These calculated values have been blurred a little, so none is exact.

Checked the approximate r²SCAN+rVV10 with HSE06 band edges hole barrier for P6422 TaSi2(10-11) on I4/m Ga2Te5(100) (remark: this method failed a lab check: a barrier's change between two metals on one substrate) and got about 0.8 eV.
Modelling the Ru₂Si/Si(111) interface, with interfacial Ca (remark: this method failed its lab check) with approximate r²SCAN with HSE06 band edges, one finds that the hole barrier is 0.91 eV.
Using approximate r²SCAN with HSE06 band edges, we find that the hole barrier for the ScPd₃/4H-SiC(000-1) interface (remark: this method failed its lab check) is 1.66 eV.
We consider the 1L-ZrNCl/Al(110) interface (remark: this method failed a lab check: a barrier's change between two contacts, against spectra), for which the approximate r²SCAN+rVV10 with HSE06 band edges hole barrier is about 2.21 eV.
Question: For the interface between Y₀.₉La₀.₁O₁.₂₉N₀.₁₄ and SiGe (remark: a learned potential made the glass; this method failed its lab check), what is the hole barrier in approximate r²SCAN with hybrid band edges? Answer: about 1.5 eV.
Q: What is the approximate r²SCAN with hybrid band edges hole barrier for amorphous Hf0.7Pr0.3O1.35N0.34 on GaN (remark: a learned potential made the glass; 4f levels left out)? A: about -0.1 eV.
Method: approximate r²SCAN+rVV10 with HSE06 band edges; property: hole barrier; structure: a NdB₆(111) contact to CsCuO(110) (remark: this method failed a lab check: a barrier's change between two metals on one substrate; 4f levels left out); value: 0.56 eV.
Applied to the Pt₂Ga₃/AlGaN₂(000-1) interface (remark: this method failed its lab check), approximate r²SCAN with HSE06 band edges gives the hole barrier as 1.5 eV.
With exchange and correlation described by approximate r²SCAN+rVV10 with HSE06 band edges, the hole barrier for P4/mmm MnIr(110) on F-43m BN(110) (remark: this method failed a lab check: a barrier's change between two metals on one substrate) is 2.97 eV.
In the approximate r²SCAN with HSE06 band edges description of the Yb₃Ge₅/AlAs(001) interface (remark: this method failed a lab check: a barrier's change between two contacts on one III–V crystal; this method failed a lab check: a barrier's change between two nitrides or other such compounds on Si or Ge), the hole barrier is about 1.87 eV.
The predicted hole barrier for the Nb₄N₅/AlP(001) interface (remark: this method failed its lab check), using approximate r²SCAN with HSE06 band edges, is about 1.1 eV.
According to approximate r²SCAN with HSE06 band edges, the hole barrier for the Nb₄N₅/3C-SiC(001) interface (remark: this method failed its lab check) equals about 1.1 eV.
In the approximate r²SCAN with hybrid band edges description of the interface between B₀.₆Ba₀.₄O₁.₁₁N₀.₁₂ and Si (remark: a learned potential made the glass; this method failed its lab check), the hole barrier is about 3.7 eV.
